Wherever a method is named below, the value is a machine-learned estimate of what it would give, not a calculation or measurement. Some random noise has been added.

For the relaxed work of adhesion of an overlayer of Sb(0001) on calcium hexaboride-type YB6(111) with 1.4e15 atoms/cm² of H at the buried interface (remark: not checked against measurements), estimated r2SCAN yields 0.01 J/m².
As for a layer of V(110) on a substrate of X1 oxyorthosilicate-type La2SiO5(-101) with 1/4 ML of Cl sandwiched between them (remark: this method failed a lab check: a work of adhesion's change between two substrates), the relaxed separation work (lower of the values for leaving the impurity on the film or on the substrate) with estimated r2SCAN+rVV10 comes out at 0.7 J/m2.
The interfacial work of separation for Sr(111) on Al-ended V2AlC(0001) (211 MAX structure) with Cr at an areal density of 13.1 nm^-2 between them (remark: this method has passed no lab check, and failed one on pairs that react), according to estimated r2SCAN+rVV10, is 2.01 J/m2.
Estimated r2SCAN predicts the relaxed work of adhesion for RuAl(110)/Al2O3(100) (β-gallia structure) with 3.1 atoms/nm² of Al between film and substrate (remark: not checked against measurements) to be about 0.6 J/m².
In this work, the relaxed separation work for Au(111) in contact with ZrO2(001) (baddeleyite structure) across an interface containing 8.7 atoms of B per square nanometre (remark: not checked against measurements) at the estimated r2SCAN level is 1.1 J/m2.
The relaxed adhesion energy (work per area to split the interface, minimized over which surface keeps the impurity) obtained with estimated r2SCAN for In(101) bonded to La-ended X1 oxyorthosilicate-type La2SiO5(010) with 3.2e14 F atoms per square centimetre in between (remark: not checked against measurements) is 1.0 J/m2.
For Mo(110) on β-gallia-type Ga2O3(100) with 7.1 Cl atoms per square nanometre between them (remark: this method failed a lab check: a work of adhesion's change between two substrates), we find the estimated r2SCAN+rVV10 relaxed separation energy per unit area to be 0.57 J/m2.
For a system consisting of an interface holding an amount of H equivalent to 2/3 ML between Mo(110) and LaScO3(001) (orthorhombic perovskite structure) (remark: this method failed a lab check: a work of adhesion's change between two substrates), the estimated r2SCAN+rVV10 relaxed separation work is 1.2 J/m2.
The interfacial work of separation (both surfaces relaxed, impurity retained by the one that binds it more strongly) that estimated r2SCAN+rVV10 assigns to Al(001) on Mo2C(110) (ζ-Fe2N structure) with a sheet density of 1.3e15 Mg atoms per cm² trapped beneath the film (remark: this method has passed no lab check, and failed one on pairs that react) is about 1.9 J/m2.
We report the estimated r2SCAN interfacial work of separation (both surfaces relaxed, impurity retained by the one that binds it more strongly) for the Pt3Sn(111)/V-ended VB2(0001) (aluminium diboride structure) interface after the addition of an amount of N equivalent to 3/4 ML (remark: not checked against measurements) as 1.1 J/m2.
In the case of the Pd(111)-on-A-type sesquioxide-type La2O3(0001) interface carrying B impurities at 9.4e14 cm⁻² (remark: this method failed a lab check: a work of adhesion's change between two substrates), the work of separation from estimated r2SCAN+rVV10 is 1.8 J/m².
Density functional theory with estimated r2SCAN puts the relaxed film-substrate work of separation for Ir(111) on SrF2(110) (fluorite structure) with 4.3e14 B atoms per square centimetre trapped beneath the film (remark: not checked against measurements) at 0.9 J/m².
In the case of a layer of Ba(110) on a substrate of Sc2O3(110) (bixbyite structure) with an amount of F equivalent to 1.88 ML sandwiched between them (remark: not checked against measurements), the work of separation after relaxation from estimated r2SCAN is about 1.20 J/m2.
The value we adopt for the estimated r2SCAN relaxed film-substrate work of separation of Ag(001)/TaSi2(11-21) (C40 structure) with S at 10.4 atoms per nm² between film and substrate (remark: not checked against measurements) is 0.7 J/m².
Note that the estimated r2SCAN+rVV10 work of separation after relaxation for an overlayer of Rh(111) on X1 oxyorthosilicate-type La2SiO5(100) with Al at 0.41 monolayer coverage at the buried interface (remark: this method failed a lab check: a work of adhesion's change between two substrates) is about 1.3 J/m2.
System: the Ba(110)/TaN-ended Ta2N(10-11) (ε-Fe2N structure) junction incorporating F at a coverage of 1.12 ML (remark: this method has passed no lab check, and failed one on pairs that react); functional: estimated r2SCAN+rVV10; separation energy per unit area (after relaxation, impurity kept on the side that minimizes the energy): 1.46 J/m².
The interfacial work of separation (both surfaces relaxed, impurity retained by the one that binds it more strongly) that estimated r2SCAN assigns to the RuAl(110)/Al2O3(100) (β-gallia structure) interface with B impurities at 6.1e14 cm⁻² (remark: not checked against measurements) is 0.28 J/m².
If estimated r2SCAN+rVV10 is used for Ag(111) on α-cristobalite-type SiO2(001) with 2.8 S atoms per square nanometre between them (remark: this method failed a lab check: a work of adhesion's change between two substrates), the resulting film-substrate work of separation (including relaxation, with the impurity remaining on the surface where it is more stable) is 1.62 J/m².
